A fitted model's guesses for materials that may not exist:

## CrSi<sub>4</sub>W(10-10) surface in P6<sub>4</sub>22, from the bulk band edges
ML-HSE06 results
ionization potential (IP): 4.3 eV

## minrecordite (C<sub>2</sub>CaO<sub>6</sub>Zn), (0001) surface, from the bulk band edges
ML-HSE06 results
ionization potential (IP): 7.8 eV